Properties predicted by machine learning for possibly hypothetical materials (not simulated directly).

A single Cd ↔ Zn site swap in Zn13Cd4Se8S9 (P1, no. 1) (charge: 0) was studied in ML-DFT (r2SCAN), where its formation energy of a pair of neighbouring anti-site defects equals -0.11 eV.
Within ML-HSE06 + spin-orbit coupling, the junction between Ge and In0.0625Ga0.9375P0.875Sb0.125, (110) orientation, at the in-plane lattice constant of Ge (remark: this method failed a lab check) is found to have a valence band discontinuity ΔEv (positive if higher in Ge) of 0.66 eV.
amorphous Hf0.7Zr0.3O2 on AlGaAs2 was studied in ML-r2SCAN with hybrid band edges (remark: a learned potential made the glass; this method failed a lab check), where its electron barrier height equals 1.16 eV.
Rh3Au4Ge(10-14) surface (R-3m, no. 166) was studied in ML-DFT (r2SCAN), where its vacuum work function equals 5.01 eV.
Within ML-DFT (r2SCAN), MnNi5Sb(103) surface (P4/mmm, no. 123) is found to have an E_surf of 1.63 J/m2.
Mg2Bi (P63/mmc) was studied in ML-DFT-LDA, where its estimated bandgap equals 0.00 eV.
Within ML-r2SCAN with HSE06 band edges, a native oxygen interstitial in Hg2SiO4 (Pnma, no. 62) (remark: further charges may be stable) is found to have a (1+/0) defect level above the top of the valence band of 0.95 eV.
NiSi3(111) surface (Pm-3m, no. 221) was studied in an ML model of the study of adsorption in HSE06+D4 (starting from r2SCAN's structures), where its nitrogen adsorption energy E_ads at the HSE06-D4 level equals -0.26 eV.
Within ML-DFT (r2SCAN), amorphous Fe59B20P21 (remark: a learned potential made the glass; the modulus is about 15% above a fully relaxed glass's) is found to have a modulus of elasticity of 173 GPa.
Cs2O (0001) on top of BP (111)B was studied in ML-r2SCAN+rVV10 with HSE06 band edges, where its valence band discontinuity ΔEv (positive if higher in Cs2O) equals 0.28 eV.
Within an ML model of a dielectric-dependent hybrid + spin-orbit coupling, the junction between LaxBi1−xInO3 (x = 0.5) and SrHfxTi1−xO3 (x = 0.5), (001) orientation, at the in-plane lattice constant of LaScO3 (remark: this method failed a lab check) is found to have a conduction band discontinuity ΔEc (positive if higher in SrHf0.5Ti0.5O3) of -0.20 eV.
Within ML-r2SCAN+rVV10, P42/mnm IrO2(100) on F-43m InAs(100) (remark: this method failed a lab check) is found to have a W_sep of 2.13 J/m2.
the interface between Ni (111) and rhombohedral perovskite-type LaAlO3 (11−20) was studied in ML-r2SCAN+rVV10 (remark: this method failed a lab check), where its W_sep equals 1.47 J/m2.
melt-quenched amorphous ZrO2/Sc2O3-doped SrO (13.8 mol% ZrO2 and 6.4 mol% Sc2O3) was studied in ML-r2SCAN+rVV10 (remark: a learned potential made the glass), where its ρ equals 4.47 g/cm3.
a WC (11-20) contact on SrTiO3 (110) was studied in ML-r2SCAN+rVV10 with HSE06 band edges (remark: this method failed a lab check), where its electron barrier height equals 0.19 eV.
Within ML-r2SCAN+rVV10 with HSE06 band edges, ML ZrNCl supported on Co (0001) (remark: this method failed a lab check) is found to have an electron barrier height of 0.24 eV.
Ta4Te3 (I4/mmm, no. 139) was studied in ML-DFT (r2SCAN), where its electron-phonon resistivity at 300 K equals 84 μΩ-cm.
ScHBrCl (P6_3mc, no. 186) was studied in ML-r2SCAN+rVV10, where its me* equals 3.1 mₑ.
Tl4OIBr (P2_1/m, no. 11) was studied in ML-r2SCAN+rVV10, where its estimated bandgap equals 1.83 eV.
Within ML-DFT (r2SCAN), Ti6Zn5Ga (Cmmm, no. 65) is found to have an estimated bandgap of 0.00 eV.
Rh4SiP (R-3m, no. 166) was studied in ML-DFT (PBEsol), where its electron-phonon resistivity at 300 K equals 5.0 μΩ-cm.
GaHgBiMoS7 (Pc, no. 7) was studied in ML-DFT (r2SCAN), where its me* equals 1.05 mₑ.
Within ML-r2SCAN+rVV10, Be(0001) on Si2N2O(110) (sinoite structure) (remark: this method failed a lab check) is found to have a W_sep of 1.64 J/m2.
ML h-BN supported on Ni (100) was studied in ML-r2SCAN+rVV10, where its unrelaxed W_sep equals 0.83 J/m2.
Within ML-PBEsol+U, BaSnF4 (Cmc2_1, no. 36) is found to have a total (electronic + ionic) dielectric constant of 13.9.
Na3Mn2As9Ir4Ru3(112) surface (I-4m2, no. 119) was studied in ML-DFT (r2SCAN), where its E_surf equals 0.96 J/m2.
Within ML-HSE06 + spin-orbit coupling, the junction between In0.9375Al0.0625As0.875Sb0.125 and In0.125Al0.875As0.0625Sb0.9375, (001) orientation, at the in-plane lattice constant of GaSb (remark: this method failed a lab check) is found to have a conduction band discontinuity ΔEc (positive if higher in In0.125Al0.875As0.0625Sb0.9375) of 1.32 eV.
Within ML-r2SCAN+U and HSE06, Cr2NiSbSF15 (P-1, no. 2) is found to have an ε∞ of 2.31.
Within ML-r2SCAN+rVV10 with HSE06 band edges, magnesium on the tin site in Na2SnTeSe2 (Cmc2_1, no. 36) (remark: further charges may be stable) is found to have a (0/1−) defect level above the top of the valence band of 0.91 eV.
Interstitial H in K2Te5 (C2/m) was studied in an ML model of the study of a defect (r2SCAN, against HSE06's band edges) (remark: further charges may be stable), where its E_f(defect) at EF = (EV + EC)/2 for the most favorable chemical potentials equals 1.48 eV.
Within ML-r2SCAN+rVV10, melt-quenched amorphous Nb2O5-doped GeO2 (13 mol% Nb2O5) (remark: a learned potential made the glass) is found to have a ρ of 3.74 g/cm3.
Pmn21 Cu2ZnSiS4(010) on Fm-3m SrSe(100) was studied in ML-r2SCAN+rVV10 with HSE06 band edges, where its valence band discontinuity ΔEv (positive if higher in Cu2ZnSiS4) equals -0.16 eV.